Machine-learning estimates, not calculations

| formula | space group | case | functional | remark | result |
|---|---|---|---|---|---|
| SiC (carborundum) | #186 | V_C-mediated Mg_C diffusion, 4H, -3 charge state | estimated DFT (r2SCAN) | - | migration barrier 4.07 eV |
| m-hafnium dioxide | - | Mg–Lu complex (MgHf–LuHf) | estimated hybrid DFT (HSE06) | - | E_bind ((Lu_Hf–Mg_Hf)⁻³ formed from Lu_Hf⁻¹ + Mg_Hf⁻², positive means attraction) -0.33 eV |
| diamond cubic elemental silicon | - | interstitial vanadium atom next to an As substitutional | ML-predicted hybrid DFT (HSE06) | shallow levels aren't counted | (+2/+1) thermodynamic transition level above the valence band edge 0.54 eV |
| alpha-aluminium oxide | - | Mo–Hf complex (MoAl–HfAl) | surrogate hybrid DFT (HSE06) | - | E_bind ((Hf_Al–Mo_Al)⁻² formed from Hf_Al⁻¹ + Mo_Al⁻¹, positive means attraction) 1.8 eV |
| zincite (zinc monoxide) | - | Si–N complex (SiO–NO) | ML-predicted hybrid DFT (HSE06) | - | E_bind (Fermi energy at the conduction band edge, positive means attraction) 0.38 eV |
| 2H-aluminium nitride | - | Ti–As complex (TiAl–AsAl) | ML-hybrid DFT (HSE06) | - | E_bind ((As_Al–Ti_Al)⁻¹ formed from As_Al⁰ + Ti_Al⁻¹, positive means attraction) 0.79 eV |
| ZnTe (zinc telluride) | #216 | Ge_i diffusion, zinc-blende, +2 charge state | ML-DFT (r2SCAN) | - | migration barrier 0.96 eV |
| monoclinic gallia | - | Cu–Cl complex (Cu_i–Cl_O) | surrogate hybrid DFT (HSE06) | - | E_bind (Fermi level at the host's own trapped hole's level, positive means attraction) -0.68 eV |
| ordered Hf0.5Zr0.5O2 | #7 | Co–Ti complex (Co_i–Ti_Hf), ordered alloy | estimated hybrid DFT (HSE06) | shallow levels aren't counted | (−1/−2) thermodynamic transition level above the valence band edge 4.97 eV |
| GeO2 (germanium oxide) | #152 | Cu_i diffusion, α-quartz, neutral | surrogate hybrid DFT (HSE06) | - | migration barrier 0.28 eV |
| ZrO2 (zirconium oxide) | #137 | V_Zr-mediated Mg_Zr diffusion, tetragonal, -6 charge state | estimated DFT (r2SCAN) | - | migration barrier 2.61 eV |
| wurtzite gallium mononitride | #186 | Na–Hf complex (NaGa–HfGa) | estimated hybrid DFT (HSE06) | - | E_bind (neutral pair from neutral constituents, positive means attraction) 3.32 eV |